MgSe (P3221) by ML-r2SCAN+rVV10 -> electron density of states mass 0.227 m_e
Si2Ni4Sn2PtAu (#107) by ML-r2SCAN -> elastic constant (C44) 51.7 GPa
InSnAsO6 (#163) by ML-r2SCAN+rVV10 -> estimated least direct gap 2.12 eV
Ba2Sr3Sn5Ir10 (#166) by ML-PBEsol -> states at Fermi level 0.600 per eV per atom
ScRhTeO6 (#163) by ML-HSE06 -> estimated band gap with spin-orbit coupling 3.75 eV
PbZrCl6 (#163) by ML-r2SCAN+rVV10 -> volume 29.2 Å³ per atom
Fe21Ge2B6 (#225) by ML-r2SCAN -> size of the spin polarisation at Fermi level 38.8 %
Y2Mg2Co (#15) by ML-r2SCAN -> longitudinal sound speed 4.31 km/s
monoclinic tungsten trioxide-type WO3(−101)–Sn(100) interface by ML-r2SCAN+rVV10 -> spacing 1.99 Å
In0.0625Al0.3125Ga0.625As0.25P0.75/In0.0625Al0.625Ga0.3125As on Si0.25Ge0.75(001) by ML-HSE06 with spin–orbit coupling -> estimated first layer's gap 1.82 eV
Sr2Be5Al4Ni3Rh (#10) by ML-r2SCAN -> elastic constant (C44) 53.3 GPa
YIrAu4Zn2 (#166) by ML-r2SCAN -> interband ε2 (1.25 eV) 31.8